Compound	Space group	Case	Method	Remark	Result
Zr₂VSbN	Cmcm	-	ML-r2SCAN meta-GGA	-	elastic constant (C13) 101 GPa
Sr₃DyCdAg₂Ru	R3̄	-	ML-r2SCAN meta-GGA	-	reflectance (550 nm) 57 %
YAgGa₃	I4mm	-	ML-r2SCAN meta-GGA	-	lowest plasma frequency 2.8 eV
K₃P₁₁S₁₈	C2/m	-	ML-r2SCAN meta-GGA	-	Debye temperature of the mean phonon frequency 483 K
ScAsO₄·H₂O	P1̄	300 K	ML-r2SCAN meta-GGA	-	frequency below which heat is carried (90%) 199 cm-1
Zn2V3O8	C2/m	-	ML-r²SCAN+rVV10	-	minimum lattice thermal conductivity 1.5 W/(m K)
Ca₂In₁₆Sn	R3m	-	ML-r2SCAN meta-GGA	-	lowest plasma frequency 4.4 eV
Zr₂BeMg	Amm2	-	ML-r2SCAN meta-GGA	-	unscreened plasma energy of free electrons 3.1 eV
glassy Al₂O₃/Ta₂O₅-doped HfO₂ (18 mol% Al₂O₃ and 6.2 mol% Ta₂O₅)	-	-	ML-r²SCAN+rVV10	a learned potential made the glass	mean coordination of the cations 5.9
PtGa2	Fm-3m	-	ML-r2SCAN meta-GGA	-	vibrational free energy (298 K) -42 meV/atom
Cu₂BAlSe₄	I4̄	Hᵢ defect, optimal growth conditions for forming the defect	ML-r²SCAN+rVV10 with HSE06 band edges	further charges may be stable	formation energy with Fermi level at valence band top (charge +1) 1.3 eV
HfAgF₅	C2/c	-	ML-HSE06 hybrid DFT	-	predicted least direct gap with spin-orbit coupling 4.9 eV